Surrogate-model predictions

According to estimated r2SCAN+rVV10, AgMg(110) on NbB(010) (CrB structure) (remark: this method has passed no lab check, and failed one on pairs that react) has a work of separation (WoS) of 2.61 J/m2.
At the estimated r2SCAN+rVV10 level, the orthorhombic Pd3S(001)/rhombohedral Al2O3(01-12) interface (remark: this method failed a lab check: work of separation) shows a work of interfacial separation of 1.23 J/m2.
According to estimated r2SCAN+rVV10, the antifluorite Rh2P(111)/B2 LiTl(110) interface has a work of interfacial separation of 2.07 J/m2.
According to estimated r2SCAN+rVV10, the tetragonal InGaAs2(100) [zincblende (110)]/trigonal MgI2(01-11) interface has a work of interfacial separation of 0.26 J/m2.
At the estimated r2SCAN+rVV10 level, the face-centered cubic Au(100)/face-centered cubic Al(111) interface shows a work of interfacial separation of 2.78 J/m2.
At the estimated r2SCAN+rVV10 level, the full-Heusler Co2MnGe(110)/hexagonal Hf2S(10-10) interface shows a work of interfacial separation of 2.76 J/m2.
According to estimated r2SCAN+rVV10, the tetragonal Ta2B(101)/orthorhombic Zr3AlN(001) interface has a work of interfacial separation of 3.69 J/m2.
At the estimated r2SCAN+rVV10 level, the tetragonal MnGa(001)/zircon-type NbBO4(110) interface (remark: this method failed a lab check: work of separation) shows a work of interfacial separation of 2.08 J/m2.